Y4B (P2_1/m), V(B) migration, path: the easiest by ML-r²SCAN on a learned potential's paths => activation energy for migration 1.72 eV
barium telluride (Pnma), V(Te) migration, ion charge: -2, path: the easiest by ML-HSE06 on a learned potential's paths => activation energy for migration 1.25 eV
TmYO2(O2) (Cm), V(Tm) migration, ion charge: 2, path: the easiest by ML-HSE06 on a learned potential's paths => activation energy for migration 2.81 eV
Ba3Ni6GaB2 (R-3m), V(Ni) migration, path: the easiest by ML-r²SCAN on a learned potential's paths => activation energy for migration 1.38 eV
Ba2Ra2Nb7O14 (P3), V(O) migration, path: the easiest by ML-r²SCAN on a learned potential's paths => activation energy for migration 1.36 eV
rubidium uranate (I4/mmm), Rb(i) migration, ion charge: 1, path: the easiest by ML-HSE06 on a learned potential's paths => activation energy for migration 0.30 eV
C15H11BrO2S (P-1), V(S) migration, ion charge: 2, path: the easiest by ML-HSE06 on a learned potential's paths => activation energy for migration 1.19 eV
Fe (Fm-3m), Fe migration by the vacancy mechanism, path: the easiest by ML-r²SCAN on a learned potential's paths => activation energy for migration 0.66 eV
Eu4OCl6 (P6_3mc), V(Cl) migration, ion charge: -1, path: the easiest by ML-HSE06 on a learned potential's paths => activation energy for migration 0.50 eV
Cs2Pu4ZnSe2O14 (P2_1), Se(i) migration, ion charge: 2, path: the easiest by ML-HSE06 on a learned potential's paths => activation energy for migration 0.79 eV
Ca4SnS5 (I4), V(S) migration, ion charge: -2, path: the easiest by ML-r²SCAN+rVV10 on a learned potential's paths => activation energy for migration 1.59 eV
SrAuScS3 (Pnma), S migration by the interstitial mechanism, path: the easiest by ML-HSE06 on a learned potential's paths => activation energy for migration 0.51 eV
Ca2Ta2In8O19 (Cc), Ca migration by the vacancy mechanism, charge: 2, path: the easiest by ML-r²SCAN on a learned potential's paths => activation energy for migration 2.13 eV
ZnMn6O7 (R3), Mn migration by the vacancy mechanism, charge: 2, path: the easiest by ML-r²SCAN on a learned potential's paths => activation energy for migration 0.81 eV
Cs2Bi2(SeO3)3F2 (P21), F migration by the vacancy mechanism, charge: -1, path: the easiest by ML-HSE06 on a learned potential's paths => activation energy for migration 0.48 eV
ScFeO3 (Pnma), V(O) migration, ion charge: -2, path: the easiest by ML-HSE06 on a learned potential's paths => activation energy for migration 0.63 eV
Y17SiBi4Sb10 (P4_2/mmc), Bi(i) migration, path: the easiest by ML-r²SCAN on a learned potential's paths => activation energy for migration 0.80 eV
GdC6O3NH2Cl2 (P222_1), V(Gd) migration, ion charge: 1, path: the easiest by ML-r²SCAN+rVV10 on a learned potential's paths => activation energy for migration 2.30 eV
Mn6CoIr (P-6m2), Ir migration by the vacancy mechanism, path: the easiest by ML-r²SCAN on a learned potential's paths => activation energy for migration 2.09 eV
CaHfSi3O9 (P-6c2), V(Ca) migration, ion charge: 2, path: the easiest by ML-r²SCAN on a learned potential's paths => activation energy for migration 1.82 eV
Y3Te2S2 (R-3m), V(S) migration, path: the easiest by ML-r²SCAN on a learned potential's paths => activation energy for migration 1.90 eV
Sc5Co4Rh (P4/mmm), Co(i) migration, path: the easiest by ML-r²SCAN on a learned potential's paths => activation energy for migration 0.54 eV
Al8Fe3Si6NiSn2 (P-6m2), V(Fe) migration, path: the easiest by ML-r²SCAN on a learned potential's paths => activation energy for migration 2.49 eV
Ta2WC (P63/mmc), W migration by the interstitial mechanism, path: the easiest by ML-r²SCAN on a learned potential's paths => activation energy for migration 0.85 eV
La3Ag9Ga2 (Immm), Ag migration by the vacancy mechanism, path: the easiest by ML-r²SCAN on a learned potential's paths => activation energy for migration 0.42 eV
ordered Mg2.75Cd0.25PN (Cm), V(Cd) migration, ion charge: 2, path: the easiest by ML-r²SCAN on a learned potential's paths => activation energy for migration 1.27 eV
beryllium selenide (Fm-3m), Be(i) migration, ion charge: 2, path: the easiest by ML-r²SCAN on a learned potential's paths => activation energy for migration 0.53 eV
CsRbPdS2 (Imm2), Pd(i) migration, ion charge: 1, path: the easiest by ML-HSE06 on a learned potential's paths => activation energy for migration 0.59 eV
Ca3Al3NbSi2Te14 (P321), Ca(i) migration, ion charge: 2, path: the easiest by ML-r²SCAN on a learned potential's paths => activation energy for migration 0.55 eV
Y4SbTe3 (I4/mmm), Te migration by the interstitial mechanism, path: the easiest by ML-r²SCAN on a learned potential's paths => activation energy for migration 0.42 eV
thorium dinitride (P6/mmm), V(N) migration, path: the easiest by ML-r²SCAN on a learned potential's paths => activation energy for migration 1.04 eV
Na4Ta3NbO12 (R3), Na migration by the interstitial mechanism, charge: 1, path: the easiest by ML-r²SCAN on a learned potential's paths => activation energy for migration 0.53 eV